Machine-learning estimates, not calculations

Task: estimate the ML-predicted r²SCAN+rVV10 result for In<sub>2</sub>O<sub>3</sub>(11−20) (corundum structure) with a Cu(111) overlayer (remark: this method failed a lab check: a work of adhesion's change between two substrates).
Answer: ideal work of separation 1.5 J/m2

Q: What does ML-predicted r²SCAN+rVV10 give for R-3m NaScO2(0001) on 4H SiC(0001)A?
A: The ideal work of separation is 1.06 J/m2.

Task: estimate the ML-predicted r²SCAN+rVV10 result for a SrZn<sub>2</sub>P<sub>2</sub>(10-11) [P-3m1]/UO<sub>3</sub>(110) [Pm-3m] stack.
Answer: ideal work of separation 0.97 J/m2

Task: estimate the ML-predicted r²SCAN+rVV10 result for a LaN(100) [Fm-3m]/HfO<sub>2</sub>(010) [Pbca] stack.
Answer: ideal work of separation 1.96 J/m2

Task: estimate the ML-predicted r²SCAN+rVV10 result for P3121 AlAsO4(10-12) on Fm-3m CaO(100).
Answer: ideal work of separation 1.58 J/m2

Task: estimate the ML-predicted r²SCAN+rVV10 result for Fm-3m GeTe(111) on Pnma BaBr2(001).
Answer: ideal work of separation 0.31 J/m2

Q: What does ML-predicted r²SCAN+rVV10 give for a HoRh(111) [Pm-3m]/Sr<sub>3</sub>Sn<sub>2</sub>O<sub>7</sub>(100) [Cmcm] stack (remark: this method failed a lab check: work of separation)?
A: The ideal work of separation is 1.58 J/m2.

Task: estimate the ML-predicted r²SCAN+rVV10 result for a WN(10-10) [P-6m2]/SnTe(100) [Fm-3m] stack (remark: this method failed a lab check: work of separation).
Answer: ideal work of separation 0.49 J/m2

Q: What does ML-predicted r²SCAN+rVV10 give for a ZrSi(001) [Cmcm]/ZrSi<sub>2</sub>(001) [Cmcm] stack?
A: The ideal work of separation is 2.6 J/m2.

Task: estimate the ML-predicted r²SCAN+rVV10 result for a HfB<sub>2</sub>(0001) [P6/mmm]/Pd<sub>3</sub>Sn(111) [Pm-3m] stack.
Answer: ideal work of separation 4.37 J/m2

Q: What does ML-predicted r²SCAN+rVV10 give for a Na<sub>4</sub>OI<sub>2</sub>(001) [I4/mmm]/BaSe(100) [Fm-3m] stack?
A: The ideal work of separation is 0.46 J/m2.

Task: estimate the ML-predicted r²SCAN+rVV10 result for Pm-3n Nb3Pt(100) on Pna21 CdP2(100) (remark: this method failed a lab check: work of separation).
Answer: ideal work of separation 2.81 J/m2

Task: estimate the ML-predicted r²SCAN+rVV10 result for a MgSiN<sub>2</sub>(100) [Pna2<sub>1</sub>]/Nb<sub>2</sub>O<sub>5</sub>(001) [C2/c] stack.
Answer: ideal work of separation 1.77 J/m2

Task: estimate the ML-predicted r²SCAN+rVV10 result for an Y<sub>5</sub>Si<sub>3</sub>(0001) [P6<sub>3</sub>/mcm]/CdSe(111)A [F-43m] stack (remark: this method failed a lab check: work of separation).
Answer: ideal work of separation 2.24 J/m2

Q: What does ML-predicted r²SCAN+rVV10 give for a Mg(10-10) [P6<sub>3</sub>/mmc]/Ta<sub>5</sub>N<sub>6</sub>(0001) [P6<sub>3</sub>/mcm] stack?
A: The ideal work of separation is 2.09 J/m2.

Q: What does ML-predicted r²SCAN+rVV10 give for P-3m1 MgCl2(0001) on R-3 BaSnF6(10-10)?
A: The ideal work of separation is 0.16 J/m2.

Q: What does ML-predicted r²SCAN+rVV10 give for Im-3m W(111) on Fm-3m Cu(100)?
A: The ideal work of separation is 3.83 J/m2.

Task: estimate the ML-predicted r²SCAN+rVV10 result for an Os(10-10) [P6<sub>3</sub>/mmc]/TaB(111) [Cmcm] stack.
Answer: ideal work of separation 5.88 J/m2

Q: What does ML-predicted r²SCAN+rVV10 give for a CoAl(110) [Pm-3m]/MgAu(111) [Pm-3m] stack?
A: The ideal work of separation is 2.5 J/m2.

Q: What does ML-predicted r²SCAN+rVV10 give for R-3m Ba3V2O8(01-15) on I-42m Cu2ZnSiTe4(103)?
A: The ideal work of separation is 0.81 J/m2.

Q: What does ML-predicted r²SCAN+rVV10 give for a CaS(100) [Fm-3m]/CdGeAs<sub>2</sub>(100) [I-42d] stack?
A: The ideal work of separation is 0.67 J/m2.

Task: estimate the ML-predicted r²SCAN+rVV10 result for a La<sub>2</sub>BiO<sub>2</sub>(103) [I4/mmm]/ZrS<sub>3</sub>(001) [P2<sub>1</sub>/m] stack (remark: this method failed a lab check: work of separation).
Answer: ideal work of separation 0.71 J/m2

Task: estimate the ML-predicted r²SCAN+rVV10 result for P63/mmc BN(0001) on Fm-3m Li2Se(110).
Answer: ideal work of separation 0.28 J/m2

Q: What does ML-predicted r²SCAN+rVV10 give for Pm-3n V3Sb(110) on Pca21 HfO2(110) (remark: this method failed a lab check: work of separation)?
A: The ideal work of separation is 3.13 J/m2.